La3Ag on amorphous HfO2, with 4.5 O/nm² at the interface; ML-r2SCAN meta-GGA (remark: a learned potential made the glass; this method failed a lab check); effective work function of the metal on the dielectric 3.33 eV
CaTi on amorphous HfO2; ML-r2SCAN meta-GGA (remark: a learned potential made the glass; this method failed a lab check); effective work function of the metal on the dielectric 3.27 eV
crystalline Ta3YN4 on amorphous HfSiO4; ML-r2SCAN meta-GGA (remark: a learned potential made the glass; this method failed a lab check); effective work function of the metal on the dielectric 4.10 eV
crystalline Ga3VN4 on amorphous ZrO2 with 2 O/nm² between them; ML-r2SCAN meta-GGA (remark: a learned potential made the glass; this method failed a lab check); effective work function of the metal on the dielectric 4.18 eV